# Machine-learning estimates for real and hypothetical materials (not simulated directly)

Formula	Functional	Remark	Result
film of Xe(100) on Si(100), lattice match 2	ML-r2SCAN+rVV10 with HSE06 band edges	-	valence band offset (Xe relative to Si) -3.20 eV
film of XeF₃(101̄) on Ge₂Sb₂Te₅(0001)	ML-r2SCAN+rVV10 with HSE06 band edges	-	valence band offset (XeF₃ relative to Ge₂Sb₂Te₅) -3.91 eV
F-43m BeTe(110) on P63/m Si3N4(10-10)	ML-r2SCAN+rVV10 with HSE06 band edges	-	valence band offset (BeTe relative to Si₃N₄) 1.72 eV
film of Ag₂SiO₃(001) on ZnGeN₂(100)	ML-r2SCAN+rVV10 with HSE06 band edges	-	valence band offset (Ag₂SiO₃ relative to ZnGeN₂) -0.11 eV
film of AlPO₄(0001) on Sr₂SnS₄(100)	ML-r2SCAN+rVV10 with HSE06 band edges	-	valence band offset (AlPO₄ relative to Sr₂SnS₄) -1.91 eV
film of RbAgO(101) on monoclinic Ga₂O₃(100)	ML-r2SCAN+rVV10 with HSE06 band edges	-	valence band offset (RbAgO relative to Ga₂O₃) 2.18 eV
film of AlGaAs₂(100) [zincblende (110)] on cubic PbTiO₃(100)	ML-r2SCAN+rVV10 with HSE06 band edges	-	valence band offset (AlGaAs₂ relative to PbTiO₃) 2.09 eV
P42/ncm AuBr(001) on I41/amd TaBO4(110)	ML-r2SCAN+rVV10 with HSE06 band edges	-	valence band offset (AuBr relative to TaBO₄) 3.79 eV
film of AlNbO₄(001) on 6H SiC(0001)B	ML-r2SCAN+rVV10 with HSE06 band edges	-	valence band offset (AlNbO₄ relative to SiC) -2.89 eV
film of HgCdTe₂(112) [zincblende (110)] on TiCoSb(100)	ML-r2SCAN+rVV10 with HSE06 band edges	-	valence band offset (HgCdTe₂ relative to TiCoSb) -0.09 eV
film of Y₂SiO₅(101̄) on Ba₄Ta₂O₉(101̄2)	ML-r2SCAN+rVV10 with HSE06 band edges	-	valence band offset (Y₂SiO₅ relative to Ba₄Ta₂O₉) -0.72 eV
film of SrHfO₃(010) on TeO₂(100), lattice match 3	ML-r2SCAN+rVV10 with HSE06 band edges	-	valence band offset (SrHfO₃ relative to TeO₂) -0.21 eV
film of MgSe₂(110) on HfSe₃(101)	ML-r2SCAN+rVV10 with HSE06 band edges	-	valence band offset (MgSe₂ relative to HfSe₃) -0.62 eV
film of La₂SiO₅(101̄) on Pb₂ZrTiO₆(100) [perovskite (110)], lattice match 2	ML-r2SCAN+rVV10 with HSE06 band edges	-	valence band offset (La₂SiO₅ relative to Pb₂ZrTiO₆) -0.95 eV
P63mc AlN(10-10) on P4/nmm SnO(001)	ML-r2SCAN+rVV10 with HSE06 band edges	-	valence band offset (AlN relative to SnO) -2.12 eV
film of PrScO₃(101) on SrSe(100)	ML-r2SCAN+rVV10 with HSE06 band edges	4f levels left out	valence band offset (PrScO₃ relative to SrSe) -1.86 eV